tetragonal ZrSiSe(001)/δ-ZnCl₂(010) contact / ML-r²SCAN+rVV10 with HSE06 band edges (remark: this method failed a lab check) / n-type Schottky barrier 1.60 eV
P-6m2 MoC(10-10) on Fm-3m Rb2PtCl6(110) / ML-r²SCAN+rVV10 with HSE06 band edges (remark: this method failed a lab check) / n-type Schottky barrier 0.66 eV
cubic NiAl(110)/tetragonal Cu₂ZnGeS₄(001) contact / ML-r²SCAN+rVV10 with HSE06 band edges (remark: this method failed a lab check) / n-type Schottky barrier 0.78 eV
cubic TbHg(100)/monoclinic B₄C(010) contact / ML-r²SCAN+rVV10 with HSE06 band edges (remark: this method failed a lab check; 4f levels left out) / n-type Schottky barrier 2.18 eV
fluorite-type PtIn₂(111)/monoclinic As₂Te₃(201) contact / ML-r²SCAN+rVV10 with HSE06 band edges (remark: this method failed a lab check) / n-type Schottky barrier 0.18 eV
α-Pt₂Si(100)/cubic PbSe(100) contact / ML-r²SCAN+rVV10 with HSE06 band edges (remark: this method failed a lab check) / n-type Schottky barrier -0.05 eV
hexagonal PtSn(101̄0)/zinc-blende ZnTe(100) contact / ML-r²SCAN+rVV10 with HSE06 band edges (remark: this method failed a lab check) / n-type Schottky barrier 1.42 eV
tetragonal Zr₂Ni(110)/monoclinic HfZrO₄(102) [ferroelectric hafnia (210)] contact / ML-r²SCAN+rVV10 with HSE06 band edges (remark: this method failed a lab check) / n-type Schottky barrier 1.17 eV
Pm-3m ScAl3(110) on I-42d CuAlS2(101) / ML-r²SCAN+rVV10 with HSE06 band edges (remark: this method failed a lab check) / n-type Schottky barrier 1.53 eV
Fm-3m HfC(100) on P-3m1 Cs2PtC2(10-10) / ML-r²SCAN+rVV10 with HSE06 band edges (remark: this method failed a lab check) / n-type Schottky barrier 1.61 eV
hexagonal V₂AlC(101̄0)/rhombohedral NaHoS₂(101̄4) contact, lattice match 3 / ML-r²SCAN+rVV10 with HSE06 band edges (remark: this method failed a lab check; 4f levels left out) / n-type Schottky barrier 0.68 eV
P6422 TaSi2(0001) on Fm-3m PbSe(100) / ML-r²SCAN+rVV10 with HSE06 band edges (remark: this method failed a lab check) / n-type Schottky barrier -0.27 eV
hexagonal NbN(101̄1)/cubic CaSe(100) contact / ML-r²SCAN+rVV10 with HSE06 band edges (remark: this method failed a lab check) / n-type Schottky barrier 0.39 eV
fcc Pd(100)/cubic Cu₃VS₄(100) contact / ML-r²SCAN+rVV10 with HSE06 band edges (remark: this method failed a lab check) / n-type Schottky barrier 0.77 eV
B2 HoMg(100)/cubic PbSe(110) contact, lattice match 2 / ML-r²SCAN+rVV10 with HSE06 band edges (remark: this method failed a lab check; 4f levels left out) / n-type Schottky barrier -0.12 eV
hexagonal YGa₂(0001)/orthorhombic LaYO₃(100) contact, lattice match 2 / ML-r²SCAN+rVV10 with HSE06 band edges (remark: this method failed a lab check) / n-type Schottky barrier 1.86 eV
P6/mmm CoSn(10-10) on F-43m ThNiSn(100) / ML-r²SCAN+rVV10 with HSE06 band edges (remark: this method failed a lab check) / n-type Schottky barrier 0.00 eV
orthorhombic NbB(010)/tetragonal AlInP₂(001) [zincblende (100)] contact / ML-r²SCAN+rVV10 with HSE06 band edges (remark: this method failed a lab check) / n-type Schottky barrier 1.00 eV
fcc Cu(100)/trigonal La₂O₃(0001) contact / ML-r²SCAN+rVV10 with HSE06 band edges (remark: this method failed a lab check) / n-type Schottky barrier 2.02 eV
α-Ga(100)/tetragonal Na₂HgO₂(001) contact / ML-r²SCAN+rVV10 with HSE06 band edges (remark: this method failed a lab check) / n-type Schottky barrier 0.95 eV
CsCl-type TmTl(100)/fluorite CaF₂(110) contact / ML-r²SCAN+rVV10 with HSE06 band edges (remark: this method failed a lab check; 4f levels left out) / n-type Schottky barrier 1.17 eV
tetragonal MoSi₂(110)/trigonal MgBe₂N₂(101̄1) contact / ML-r²SCAN+rVV10 with HSE06 band edges (remark: this method failed a lab check) / n-type Schottky barrier 3.55 eV
fcc Rh(100)/orthorhombic Ba₃P₄(010) contact / ML-r²SCAN+rVV10 with HSE06 band edges (remark: this method failed a lab check) / n-type Schottky barrier 0.53 eV
hexagonal WN(101̄0)/orthorhombic Zr₃N₄(100) contact / ML-r²SCAN+rVV10 with HSE06 band edges (remark: this method failed a lab check) / n-type Schottky barrier 0.28 eV
Heusler Co₂MnSn(111)/cubic ZnSe₂(110) contact / ML-r²SCAN+rVV10 with HSE06 band edges (remark: this method failed a lab check) / n-type Schottky barrier 0.95 eV
MAX-phase Ti₂GaN(0001)/rhombohedral Bi₂Se₃(0001) contact / ML-r²SCAN+rVV10 with HSE06 band edges (remark: this method failed a lab check) / n-type Schottky barrier -0.59 eV
P6/mmm TaB2(0001) on C2/c Bi2Se3O10(110), fit 2 / ML-r²SCAN+rVV10 with HSE06 band edges (remark: this method failed a lab check) / n-type Schottky barrier 1.76 eV
tetragonal MoO₂(100)/hexagonal AlN(112̄0) contact, lattice match 3 / ML-r²SCAN+rVV10 with HSE06 band edges (remark: this method failed a lab check) / n-type Schottky barrier 3.40 eV
hexagonal Pt₂B(0001)/tetragonal MnF₂(110) contact / ML-r²SCAN+rVV10 with HSE06 band edges (remark: this method failed a lab check) / n-type Schottky barrier 2.82 eV
monoclinic MoO₂(101̄)/cubic NbRuSb(110) contact / ML-r²SCAN+rVV10 with HSE06 band edges (remark: this method failed a lab check) / n-type Schottky barrier 0.48 eV
rock-salt TbTe(100)/hexagonal WS₂(0001) contact / ML-r²SCAN+rVV10 with HSE06 band edges (remark: this method failed a lab check; 4f levels left out) / n-type Schottky barrier 0.39 eV
cubic ErSb(100)/cubic Ca₃SnO(110) contact / ML-r²SCAN+rVV10 with HSE06 band edges (remark: this method failed a lab check; 4f levels left out) / n-type Schottky barrier 0.81 eV